ML-HSE06 gives a (001) slab of monoclinic IrNa2K2O4 in P2_1/c (from the bulk band edges) an electron affinity of 0.77 eV. ML-HSE06 predicts that the (101) surface of AgScSeS in I212121 (from the bulk band edges) has an electron affinity of 4.01 eV. ML-HSE06 gives the (001) surface of RbH2I3O9 in P1 (from the bulk band edges) an electron affinity of 2.42 eV. ML-HSE06 gives a (112) slab of orthorhombic MgSr2N2 in Ibam (from the bulk band edges) an electron affinity of 0.56 eV. ML-r2SCAN predicts that a (11-3) slab of monoclinic V2Pr4Ca3K2P2O20 in P2_1/c (from the bulk band edges) (remark: 4f levels left out) has an electron affinity of 2.20 eV. ML-r2SCAN+rVV10 gives a (001) slab of triclinic OsNp6Br10 in P-1 (from the bulk band edges) an electron affinity of 3.77 eV. ML-HSE06 gives a (001) slab of orthorhombic NaOH·H2O in Pbca (from the bulk band edges) an electron affinity of 0.38 eV. ML-r2SCAN gives a (013) slab of orthorhombic YLaTeO6 in P2_12_12_1 (from the bulk band edges) an electron affinity of 2.76 eV. ML-HSE06 predicts that a (110) slab of alpha-Mg3N2 (from the bulk band edges) has an electron affinity of 2.19 eV. ML-HSE06 gives a (100) slab of triclinic Mo3FeS4 in P-1 (from the bulk band edges) an electron affinity of 4.16 eV. ML-r2SCAN predicts that a (10-1) slab of triclinic Na2VO6As in P-1 (from the bulk band edges) has an electron affinity of 4.04 eV. ML-HSE06 gives the (001) surface of AgCo2LaS4 in I-42m (from the bulk band edges) an electron affinity of 4.51 eV.